| Compound | Space group | Theory | Result |
|---|---|---|---|
| Ti3Co4 | Immm, no. 71 | ML-DFT-r2SCAN | orientation-averaged linear expansion coefficient α(300 K) 8 ppm/°C |
| Al2Sn2O7 | Fd-3m, no. 227 | ML-r2SCAN, quasi-harmonic to first order | mean linear thermal expansion coefficient at 300 K from r2SCAN 9 ppm/°C |
| Sc3SiTc2N3 | P4mm, no. 99 | ML-r2SCAN, quasi-harmonic to first order | mean linear thermal expansion coefficient at 300 K from r2SCAN 7 ppm/°C |
| La3YO6 | Ia-3, no. 206 | ML-r2SCAN, quasi-harmonic to first order | mean linear thermal expansion coefficient at 300 K from r2SCAN 8 ppm/°C |